Estimates, from a fitted model

# ML-estimated enthalpy of formation ΔH_f [eV per atom]
SrMg(CO$_{3}$)$_{2}$ is -2.4
niobium monotelluride is -0.40
NiN2 is 0.24
PtAu2 is 0.02
Ta3Ge is -0.24
La$_{3}$Ag is -0.16
PO2 is -2.2
BaOsF$_{6}$ is -2.8
potassium hexachloroplumbate(IV) is -1.5
RbGd3WO8 is -3.2
Rb$_{2}$TcCl$_{4}$ (P4/mmm, No. 123) is -1.6
Rb3ZnH5 is -0.30
Ni$_{2}$Ru is 0.05
V$_{5}$Se$_{4}$ is -0.80
TiGeO$_{4}$ is -2.6
MgCd2N2 is -0.13
Rb$_{2}$CeKCl$_{6}$ is -2.4
TlAg$_{6}$O$_{4}$ is -0.31
Rb$_{2}$LiBr$_{3}$ is -2.0
HfBTe$_{2}$Cl$_{15}$ is -1.1
Ca$_{5}$Sn$_{3}$ is -0.71
In$_{5}$Zn$_{3}$ is -0.04
lead dihydroxide (P-3m1, No. 164) is -1.0
Rb$_{4}$CeS$_{4}$ is -1.6